At the ML-r2SCAN level, Zr7TiO16 in P-1 shows a bulk modulus K of 187 GPa.
According to ML-r2SCAN+rVV10, AgGa(CO3)2 in Pmmm has a bulk modulus K of 107 GPa.
At the ML-PBEsol level, monoclinic Sc4SiSbAsS5 in C2/m, monoclinic shows a bulk modulus K of 64 GPa.
According to ML-r2SCAN, tetragonal Ca2PdIn in P4/mmm, tetragonal has a bulk modulus K of 44.6 GPa.